Rough figures, taken from calculations and perturbed at random.

For Bi in place of As or P at the interface of In0.5Al0.5As on InP(001) (1.43×10¹⁴ per cm²), approximate HSE06 gives the impurity energy difference (In₀.₅Al₀.₅As bulk minus InP bulk) as 0.0 eV.
The dopant energy in bulk Ge relative to bulk Si₀.₂₅Ge₀.₇₅ obtained with approximate HSE06 for Cu as an interstitial at the interface of Ge on Si0.25Ge0.75(001) (1.59×10¹⁴ per cm²) (remark: another sort of site lies lower; the alloy is an ordered stand-in) is about 0.09 eV.
For reference, the approximate HSE06 impurity energy difference (Al₀.₂₅Ga₀.₇₅N bulk minus GaN bulk) for the Mg-on-Al or Mg-on-Ga substitutional defect at the interface of Al₀.₂₅Ga₀.₇₅N on (0001) GaN (2.85×10¹⁴ atoms/cm²) is 0.1 eV.
For S in place of N at the interface of Al0.25Ga0.75N on GaN(0001) (2.85×10¹⁴ per cm²), the impurity energy difference (Al₀.₂₅Ga₀.₇₅N bulk minus GaN bulk) expected from approximate r2SCAN is 0.25 eV.
When bismuth substituted for arsenic at the interface of In₀.₂₅Ga₀.₇₅As grown on GaAs(001) (1.56×10¹⁴ atoms/cm²) is treated with approximate HSE06, the impurity energy difference (In₀.₂₅Ga₀.₇₅As bulk minus GaAs bulk) is 0.06 eV.
